formula & method & remark & result \\
\hline
NaNbO3/PbTiO3 on SrTiO3(001) & an ML model of a dielectric-dependent hybrid + spin-orbit coupling & this method failed a lab check & conduction-band offset (PbTiO3 minus NaNbO3) 0.2 eV \\
YIn0.25Sc0.75O3/lead titanate heterojunction, strained to PbSnO3 (001) & an ML model of a dielectric-dependent hybrid + spin-orbit coupling & this method failed a lab check & conduction-band offset (PbTiO3 minus YSc0.75In0.25O3) -2.9 eV \\
β-Al0.25In0.25Ga1.5O3/β-Al1.5In0.25Ga0.25O3 heterojunction, strained to β-In0.5Ga1.5O3 (001) & an ML model of a dielectric-dependent hybrid + spin-orbit coupling & this method failed a lab check & conduction-band offset (β-Al1.5In0.25Ga0.25O3 minus β-Al0.25In0.25Ga1.5O3) 0.8 eV \\
Ba0.5Pb0.5Hf0.5Ti0.5O3/BaTi0.25Hf0.75O3 heterojunction, strained to La0.5Bi0.5In0.5Y0.5O3 (001) & an ML model of a dielectric-dependent hybrid + spin-orbit coupling & this method failed a lab check & conduction-band offset (BaHf0.75Ti0.25O3 minus Ba0.5Pb0.5Hf0.5Ti0.5O3) 0.1 eV \\
BaGe0.25Sn0.75O3/lanthanum lutetium oxide heterojunction, strained to YInO3 (001) & an ML model of a dielectric-dependent hybrid + spin-orbit coupling & this method failed a lab check & conduction-band offset (LaLuO3 minus BaSn0.75Ge0.25O3) 3.9 eV \\
NaTaO3/KNbO3 on CaHf0.75Ge0.25O3(001) & an ML model of a dielectric-dependent hybrid + spin-orbit coupling & this method failed a lab check & conduction-band offset (KNbO3 minus NaTaO3) -1.1 eV \\
β-Al0.25In0.5Ga1.25O3/β-Al1.5In0.25Ga0.25O3 heterojunction, strained to β-Al1.5Ga0.5O3 (010) & an ML model of a dielectric-dependent hybrid + spin-orbit coupling & this method failed a lab check & conduction-band offset (β-Al1.5In0.25Ga0.25O3 minus β-Al0.25In0.5Ga1.25O3) 1.4 eV \\
Ca0.5Sr0.5HfO3/Ba0.5Ca0.5Sn0.25Ge0.75O3 heterojunction, strained to CaHf0.25Sn0.75O3 (001) & an ML model of a dielectric-dependent hybrid + spin-orbit coupling & this method failed a lab check & conduction-band offset (Ba0.5Ca0.5Sn0.25Ge0.75O3 minus Sr0.5Ca0.5HfO3) -3.5 eV \\
LaScO3/Ba0.5Ca0.5ZrO3 on CaZrO3(001) & an ML model of a dielectric-dependent hybrid + spin-orbit coupling & this method failed a lab check & conduction-band offset (Ba0.5Ca0.5ZrO3 minus LaScO3) -1.2 eV \\
β-AlGaO3/β-Ga1.25Al0.75O3 heterojunction, strained to β-Al0.25In0.25Ga1.5O3 (−201) & an ML model of a dielectric-dependent hybrid + spin-orbit coupling & this method failed a lab check & conduction-band offset (β-Al0.75Ga1.25O3 minus β-AlGaO3) -0.2 eV \\
Ba0.5Ca0.5Zr0.75Hf0.25O3/LaIn0.5Ga0.5O3 heterojunction, strained to Na0.5Ag0.5NbO3 (001) & an ML model of a dielectric-dependent hybrid + spin-orbit coupling & this method failed a lab check & conduction-band offset (LaGa0.5In0.5O3 minus Ba0.5Ca0.5Zr0.75Hf0.25O3) 0.3 eV \\
LaSc0.25Al0.75O3/strontium hafnate heterojunction, strained to KTaO3 (001) & an ML model of a dielectric-dependent hybrid + spin-orbit coupling & this method failed a lab check & conduction-band offset (SrHfO3 minus LaAl0.75Sc0.25O3) -0.1 eV \\